Properties predicted by machine learning for real and hypothetical materials (not calculations).

We ran ML-r2SCAN+rVV10 with HSE06 band edges on the NaTaO3(001)–Ag(001) interface and found that its barrier height Φ_Bn is 0.21 eV.

We ran ML-r2SCAN+rVV10 with HSE06 band edges on the ScN(001)–Al(111) interface and found that its barrier height Φ_Bn is -0.43 eV.